| Compound | Space group | Case | Functional | Remark | Result |
|---|---|---|---|---|---|
| Pb₃Cr₂Ti₃O₁₂ | No. 230 | at 300 K | ML-r²SCAN+U | - | phonon thermal conductivity of the isotopically pure crystal 1.60 W/(m·K) |
| amorphous Al43B32Si25 oxide | - | - | ML-r²SCAN+rVV10 | a learned potential made the glass | modulus of elasticity 73 GPa |
| NbCoIrZn | No. 119 | - | ML-DFT-r2SCAN | - | rigidity modulus 84 GPa |
| NaRhGeO₄ | No. 91 | (112) facet, from the bulk band edges | ML-DFT-r2SCAN | - | ionization energy 5.53 eV |
| GaAl3Te4 | P3m1 | - | ML-r²SCAN+rVV10 | - | estimated band-gap energy 1.02 eV |
| bilayer SnTe | - | - | ML-r²SCAN+rVV10 | this method failed a lab check | work of separation W_sep 0.387 J/m² |
| NiAu₂Zn | No. 225 | neutral vacant Ni site (Va_Ni), Ni-rich | ML-DFT-r2SCAN | - | formation enthalpy 0.17 eV |
| 1L-h-BN contacted by ZrSiSe | - | - | ML-r²SCAN+rVV10 with HSE06 band edges | this method failed a lab check | electron injection barrier 3.78 eV |